At the ML-r2SCAN level, IF (iodine monofluoride) (No. 14) shows a bandgap (r2SCAN, SOC not included) of 1.71 eV.
According to ML-r2SCAN, BrH$_{15}$O$_{6}$Te$_{18}$ (No. 2) has a bandgap (r2SCAN, SOC not included) of 1.11 eV.
At the ML-r2SCAN level, GeSSe (No. 52) shows a bandgap (r2SCAN, SOC not included) of 1.76 eV.
At the ML-r2SCAN level, C$_{16}$H$_{14}$N$_{4}$OS (No. 2) shows a bandgap (r2SCAN, SOC not included) of 2.74 eV.